Estimates, from a fitted model

# ML-estimated fundamental band gap [eV]; ML-estimated thermal conductivity κ [W/(m K)]; ML-estimated characteristic Debye temperature [kelvin]; ML-estimated linear thermal expansion coefficient [ppm/K]
P2Se1.71O1.29: 2.70, 2.5, 192, 22.8
Cs2MnNa3O4: 1.77, 1.2, 274, 21.8
GaAs0.94P0.06: 1.46, 17, 349, 6.2
CrMo2NaO8: 2.37, 2.1, 370, 14.8
Cr0.25Y0.75FeO3: 1.76, 4.4, 558, 8.3
AlMo4S7.8O0.2: 0.65, 5.2, 385, 8.2
Cs2In2S5: 2.86, 0.9, 162, 21.6
Ca2Zn2O2TeS: 2.78, 2.0, 292, 12.5